| Crystal | Theory | Remark | Material density [g/cm^3] |
|---|---|---|---|
| non-crystalline AlSiYON (21.1 at.% Al, 11.8 at.% Si, 9.3 at.% Y, 34.6 at.% O and 23.1 at.% N) | ML-r²SCAN+rVV10 | a learned potential made the glass | 3.59 |
| non-crystalline BAlON (23.9 at.% B, 17.3 at.% Al, 52.3 at.% O and 6.5 at.% N) | ML-r²SCAN+rVV10 | a learned potential made the glass | 2.43 |
| amorphous Ti58Ge42 oxide | ML-r²SCAN+rVV10 | a learned potential made the glass | 3.91 |
| non-crystalline silicon lanthanum aluminum oxide (La/(Si+La+Al) = 0.34, Al/(Si+La+Al) = 0.1) | ML-r²SCAN+rVV10 | a learned potential made the glass | 3.99 |
| non-crystalline IGTO (In:Ga:Sn = 53:32:15) | ML-r²SCAN+rVV10 | a learned potential made the glass | 6.40 |
| non-crystalline As–Sb–S (13 at.% As, 20 at.% Sb and 67 at.% S) | ML-r²SCAN+rVV10 | a learned potential made the glass | 3.43 |
| non-crystalline Ti-Ge-O (cation ratio Ti:Ge = 92:8) | ML-r²SCAN+rVV10 | a learned potential made the glass | 3.94 |
| amorphous Si82Zr18 oxynitride with 18% N | ML-r²SCAN+rVV10 | a learned potential made the glass | 2.90 |